Output of a DFT surrogate (not simulated directly).

compound & symmetry & case & theory & specific surface energy [J/m²] \\
\hline
YMoN3 & Ama2 & (100) surface & ML-r2SCAN meta-GGA & 1.14 \\
Bi12ZrO20 & I23 & (100) surface & ML-r2SCAN meta-GGA & 0.56 \\
FeLaO3 & R-3c & (10-14) surface & ML-r²SCAN+U & 1.17 \\
Rb2TeO3 & P2_1/c, monoclinic & (011)-oriented surface & ML-r²SCAN+rVV10 & 0.30 \\
Zr3Al2O & P4/mbm & (100) surface & ML-r2SCAN meta-GGA & 1.64 \\
Zn5Co2O8 & R3m & (01-12) surface & ML-r²SCAN+U & 1.14 \\
RbCsBr3 & P-3, trigonal & (10-10)-oriented surface & ML-r²SCAN+rVV10 & 0.20 \\
AgGa6Al & P-1, triclinic & (011)-oriented surface & ML-DFT (PBEsol) & 0.68 \\
Ti16S15 & P4/mmm, tetragonal & (115)-oriented surface & ML-r2SCAN meta-GGA & 1.02 \\
Cs16MgCd7I8Br24 & Cm, monoclinic & (11-1)-oriented surface & ML-r2SCAN meta-GGA & 0.11 \\
VNb6Sn & Pm-3, cubic & (100)-oriented surface & ML-r2SCAN meta-GGA & 2.24 \\
FrY2S7O6 & P-1, triclinic & (100)-oriented surface & ML-r2SCAN meta-GGA & 0.21 \\